Pnnm InS(010) on Imma Zn2SnO4(001) [spinel (100)] by ML-r2SCAN+rVV10 with HSE06 band edges -> VBO (InS − Zn<sub>2</sub>SnO<sub>4</sub>) 1.67 eV
ZrRu on Si(001), with segregated Cl by ML-r2SCAN with HSE06 band edges (remark: this method failed a lab check) -> electron injection barrier 0.34 eV
monoclinic Au<sub>2</sub>(Se<sub>2</sub>O<sub>5</sub>)(SeO<sub>3</sub>)<sub>2</sub> (C2/c), La<sub>Au</sub> center by ML-r2SCAN with HSE06 band edges (remark: further charges may be stable) -> (+/0) charge transition level above the VBM 0.60 eV
amorphous Co<sub>65</sub>Ti<sub>19</sub>Al<sub>16</sub> alloy by ML-r2SCAN (remark: a learned potential made the glass) -> formation energy relative to the pure elements -0.13 eV per atom
tetragonal Mn<sub>2</sub>NbGe<sub>2</sub>(211) surface (P4/mbm) by an ML model of the study of adsorption in HSE06+D4 (starting from r2SCAN's structures) -> E<sub>ads</sub>(O) from HSE06+D4 -1.57 eV
tetragonal platinum monoxide(120) surface (P4<sub>2</sub>/m) by ML-r2SCAN -> surface energy 1.30 J m-2
Ca<sub>0.5</sub>Pb<sub>0.5</sub>Zr<sub>0.5</sub>Hf<sub>0.5</sub>O<sub>3</sub>/barium titanate heterojunction grown on SrTiO<sub>3</sub>(001) by an ML model of a dielectric-dependent hybrid with spin–orbit coupling (remark: this method failed a lab check) -> VBO (Ca<sub>0.5</sub>Pb<sub>0.5</sub>Zr<sub>0.5</sub>Hf<sub>0.5</sub>O<sub>3</sub> − BaTiO<sub>3</sub>) 0.88 eV
NaNbO3/Ba0.5Ca0.5TiO3 on SrTiO3(001) by an ML model of a dielectric-dependent hybrid with spin–orbit coupling (remark: this method failed a lab check) -> CBO (Ba<sub>0.5</sub>Ca<sub>0.5</sub>TiO<sub>3</sub> − NaNbO<sub>3</sub>) 0.28 eV